Br4H14N6O6Tl20 in P-1, no. 2; ML-r2SCAN+rVV10; hole mass 1.2 m_e
gadolinium pyrogermanate in Fd-3m, no. 227; ML-r²SCAN; G-modulus 116 GPa
film of VRh on GaAs(001); ML-r2SCAN with HSE06 band edges (remark: this method failed a lab check); n-SBH 0.6 eV
InAsP (P fraction 0.8125)–In0.4375Al0.5Ga0.0625As heterointerface, coherently strained to (001)-oriented GaAs; ML-HSE06+SOC (remark: this method failed a lab check); valence band offset of the first layer with respect to the second layer 0.0 eV
TlPF6 in Pa-3, interstitial Co, in the growth that favours it most; ML-r2SCAN with HSE06 band edges (remark: further charges may be stable); energy of defect formation with the Fermi level at the gap centre 2.5 eV
GeTa3 in P4_2/n, no. 86, neutral V_{Ge} center, Ge-rich conditions; ML-r²SCAN; energy of formation 3.9 eV
ZrRh5Si in P4/mmm; ML-r²SCAN; plasma frequency 4.9 eV
NaO6SbU in Ima2, no. 46; ML-r²SCAN; electron effective mass 29 m_e
Sn0.8Ba0.2Ox glass; ML-r²SCAN (remark: a learned potential made the glass); zero-frequency dielectric constant 14
O40PdTi16V7 in P-1, no. 2; ML-r2SCAN+U; electron effective mass 12 m_e
film of ZrRuSi on F-terminated diamond(001); ML-r²SCAN; interface energy per unit area -2.2 J/m2
Lu3Si5 on GaN(000-1); ML-r2SCAN with HSE06 band edges (remark: this method failed a lab check); n-SBH 0.0 eV
PdSc3Sn7 (10-1) surface in P2_1/m, no. 11; ML-RPBE; H adsorption energy (RPBE) 0.1 eV
amorphous HfO2 with a LuSi metal gate; ML-r²SCAN (remark: a learned potential made the glass; this method failed a lab check); EWF 3.4 eV
calcium titanate in C222_1, no. 20, H_{i} center, under the most favorable growth conditions for the defect; ML-r2SCAN with HSE06 band edges (remark: further charges may be stable); energy of defect formation with the Fermi level at the gap centre 0.0 eV
AgAu3La3O24SbW4 (001) surface in P-1, no. 2; ML-r²SCAN; ionization energy 6.6 eV
Cs2NiN2H2 in C2/m; ML-r2SCAN+rVV10; bulk modulus 21 GPa
Ge0.5Te0.26Se0.16Sb0.08 glass; ML-r2SCAN with HSE06's shift (remark: a learned potential made the glass; this method failed a lab check); predicted optical band gap (Tauc) 0.4 eV
La5Pd12 in Pmmm, no. 47; ML-r²SCAN; G-modulus 32 GPa
aluminum lanthanum silicon oxynitride glass (Al0.73La0.19Si0.08O0.955N0.39); ML-r2SCAN+rVV10 (remark: a learned potential made the glass); gravimetric density 3.9 g cm⁻³
Zn0.3125Cd0.6875S0.6875Te0.3125–InGaAs (In fraction 0.8125) heterointerface, coherently strained to (001)-oriented InP; ML-HSE06+SOC (remark: this method failed a lab check); conduction band offset of the second layer with respect to the first layer -0.4 eV
MgB2 on AlGaAs2(110); ML-r²SCAN; interface energy per unit area 0.9 J/m2
P63mc CdBr2(0001) [4H polytype] on I41/amd TbPO4(110); ML-r2SCAN+rVV10 with HSE06 band edges (remark: 4f levels left out); valence band offset of the film with respect to the substrate 1.0 eV
GaAs–InAlP (In fraction 0.625) heterointerface, coherently strained to (110)-oriented Ge; ML-HSE06+SOC (remark: this method failed a lab check); conduction band offset of the second layer with respect to the first layer 0.2 eV
Si0.62Sc0.28Y0.1O1.81 glass; ML-r²SCAN (remark: a learned potential made the glass); predicted band gap including tail states 4.4 eV
monolayer PtTe2/graphite interface; ML-r2SCAN+rVV10 with HSE06 band edges (remark: this method failed a lab check); n-SBH 0.6 eV
KAl2GeP in P-3m1, (0001) surface; ML-r2SCAN+rVV10; surface energy σ 0.5 J/m2
B2 HoMg(110)/tetragonal YPO4(110); ML-r2SCAN+rVV10 (remark: this method failed a lab check); interfacial work of separation 1.3 J/m2
monolayer MoSSe (Se side down) on Au(111); ML-r2SCAN+rVV10; unrelaxed W_sep 0.6 J/m2
β-Al0.75In0.25GaO3/β-Al1.25Ga0.75O3 on β-Ga2O3(001); an ML model of a dielectric-dependent hybrid+SOC (remark: this method failed a lab check); valence band offset of the first layer with respect to the second layer 0.2 eV
B3AsO6 in C2, (60-1) surface; ML-r²SCAN; surface energy σ 0.6 J/m2
monolayer WS2 on TiS2; ML-r2SCAN+rVV10 with HSE06 band edges (remark: this method failed a lab check); n-SBH 1.9 eV